Rough figures, taken from calculations and perturbed at random

1. Rh (Fm-3m), Pt migration by the vacancy mechanism, fcc, on Rh's site, paired with a vacancy of Rh: approximate r2SCAN migration barrier in all three dimensions 1.87 eV
2. wurtzite BeO (P63mc), F on O's site next to a vacancy of O: approximate HSE06 acceptor level (0/1−) above E_v 7.28 eV
3. rutile germanium dioxide, complex formed by Si incorporated on the Ge sublattice and a Ge vacancy defect: approximate HSE06 (remark: Si_Ge–v_Ge(+2) can rearrange into a lower defect; Si_Ge–v_Ge can rearrange into a lower defect; v_Ge(0) can rearrange into a lower defect; the host may rearrange around v_Ge(0); v_Ge can rearrange into a lower defect) complex binding energy for (Si_Ge–Vac_Ge)^{2+} from Si_Ge^{0} + Vac_Ge^{0} + 2 h⁺ (positive means attraction) 0.13 eV
4. MgO (magnesium oxide), complex formed by Li incorporated on the Mg sublattice and Sc incorporated on the Mg sublattice: approximate HSE06 complex binding energy for (Li_Mg–Sc_Mg)^{1+} from Li_Mg^{0} + Sc_Mg^{1+} (positive means attraction) 0.36 eV
5. AlN (aluminum nitride), complex formed by Ca incorporated on the Al sublattice and an Al vacancy defect: approximate HSE06 (remark: the host may rearrange around Ca_Al–v_Al(-1); Ca_Al–v_Al can rearrange into a lower defect) double acceptor level (1−/2−) below E_c 3.37 eV
6. HfZrO4 (Pc), Sr on Hf's site next to Ti on Hf's site, an ordered alloy: approximate HSE06 (remark: the host may rearrange around Sr_Hf–Ti_Hf(0)) complex binding energy for neutral pair from neutral constituents (positive means attraction) 0.44 eV
7. α-alumina, complex formed by Ge incorporated on the Al sublattice and an O vacancy defect: approximate HSE06 (remark: Ge_Al–v_O can rearrange into a lower defect) complex binding energy for neutral pair from neutral constituents (positive means attraction) 1.87 eV
8. wurtzite GaN (P63mc), Li on Ga's site next to interstitial F: approximate HSE06 (remark: Li_Ga–F_i(0) can rearrange into a lower defect; Li_Ga–F_i can rearrange into a lower defect; F_i can rearrange into a lower defect) complex binding energy for (Li_Ga–F_i)^{0} from Li_Ga^{1-} + F_i^{1+} (positive means attraction) 2.78 eV